ML-r2SCAN+rVV10 with HSE06 band edges predicts that nickel replacing selenium (Ni(Se)) in cubic WSe2 [I213, No. 199] (at the allowed chemical potentials that minimize its formation energy) (remark: further charges may be stable) has a formation energy with Fermi level in mid gap of 2.26 eV.
ML-r2SCAN with HSE06 band edges gives aluminum replacing magnesium (Al(Mg)) in tetragonal BeMgS2 [I-42d, No. 122] (at the allowed chemical potentials that minimize its formation energy) (remark: further charges may be stable) a formation energy with Fermi level in mid gap of -0.47 eV.
ML-r2SCAN+rVV10 with HSE06 band edges predicts that gallium replacing tin (Ga(Sn)) in rhombohedral SnS2 [R-3m, No. 166] (at the allowed chemical potentials that minimize its formation energy) (remark: further charges may be stable) has a formation energy with Fermi level in mid gap of 1.12 eV.
an ML model of the study of a defect (r2SCAN+rVV10, against HSE06's band edges) predicts that interstitial H in In3GaSb4 [I-42m] (remark: further charges may be stable) has a defect's formation energy in mid-gap, under the growth that favours it of 1.77 eV.
an ML model of the study of a defect (r2SCAN+rVV10, against HSE06's band edges) gives ytterbium replacing indium (Yb(In)) in cubic InP [F-43m, No. 216] (remark: further charges may be stable) a defect's formation energy in mid-gap, under the growth that favours it of 1.85 eV.
an ML model of the study of a defect (r2SCAN, against HSE06's band edges) gives P on S's site in CsSb(SO4)2 [P212121] (remark: further charges may be stable) a defect's formation energy in mid-gap, under the growth that favours it of 0.35 eV.
ML-r2SCAN+rVV10 with HSE06 band edges gives fluorine replacing sulfur (F(S)) in monoclinic SnGeS3 [P21/c, No. 14] (at the allowed chemical potentials that minimize its formation energy) (remark: further charges may be stable) a formation energy with Fermi level in mid gap of 0.78 eV.
ML-r2SCAN+rVV10 with HSE06 band edges predicts that Bi on Te's site in MgPdTeO6 [P21212] (in the growth that favours it most) (remark: further charges may be stable) has a formation energy with Fermi level in mid gap of 3.13 eV.